formula  symmetry  method  result
Y$_3$MgC$_4$  Immm, #71  ML-r2SCAN meta-GGA  hydrostatic bulk modulus 118 GPa
TiRuPtGa  I$\bar{4}$m2, #119  ML-r2SCAN meta-GGA  formation energy with spin-orbit coupling -0.82 eV/atom